Neural-network predictions for possibly hypothetical materials (not calculations).

Formula  Symmetry  Functional  Result
tetragonal Zn₄Al₄Ti  P4/mmm  ML-DFT-r2SCAN  reflectance (λ = 450 nm) 66.8 %
triclinic IrAg₃₂O₁₆N₁₅S₈  P1  ML-DFT-r2SCAN  estimated smallest valence-to-conduction band separation at the same k-point 0.82 eV